ML estimates (not simulated directly).

* ordered Cd0.75Hg0.25Te [Pmn21, orthorhombic], (010) slab: ML-r²SCAN+rVV10 ionization energy 5.41 eV
* NaKTe [Pnma, orthorhombic], (100) slab: ML-r²SCAN+rVV10 ionization energy 3.29 eV
* perovskite YVO3 [Pnma, orthorhombic], (010) slab: ML-r²SCAN+rVV10 ionization energy 3.74 eV
* MgZn2P2 [P-3m1, trigonal], (01-11) slab: ML-r²SCAN+rVV10 ionization energy 4.33 eV
* BaSrZnP2 [Cmc21, orthorhombic], (110) slab: ML-r²SCAN ionization energy 2.92 eV
* SrNdYPtO6 [P4/nmm, tetragonal], (211) slab: ML-r²SCAN (remark: 4f levels left out) ionization energy 4.66 eV
* Sr2ZnS3 [P-3m1, trigonal], (01-12) slab: ML-r²SCAN ionization energy 4.77 eV
* KGeS2Cl [Pnma, orthorhombic], (100) slab: ML-r²SCAN+rVV10 ionization energy 5.94 eV
* Rb4V2O7 [P-3m1], (0001) surface: ML-r²SCAN ionization energy 5.06 eV
* Tl2C2O4 [Pbam], (010) surface: ML-r²SCAN ionization energy 5.50 eV
* Bi2MgS4 [R-3m], (0001) surface: ML-r²SCAN+rVV10 ionization energy 6.53 eV
* NdTiB2CN3 [R32], (01-12) surface: ML-r²SCAN (remark: 4f levels left out) ionization energy 3.62 eV
* C10H18O4Pb [C2, monoclinic], (100) slab: ML-r²SCAN+rVV10 ionization energy 5.18 eV
* ZrO2 [C2/c, monoclinic], (20-1) slab: ML-r²SCAN ionization energy 7.43 eV
* perovskite YScO3, (121) slab: ML-r²SCAN ionization energy 6.40 eV
* YInSe3 [P21/m, monoclinic], (001) slab: ML-r²SCAN ionization energy 6.48 eV